{"formula": "SrThBi2(210) slab", "sg": "P4/mmm, No. 123", "xc": "ML-r²SCAN", "work function [eV]": 3.51}
{"formula": "ScZnCrPdN", "sg": "I4/mmm, No. 139", "xc": "ML-r²SCAN", "energy of formation [eV per atom]": -0.86}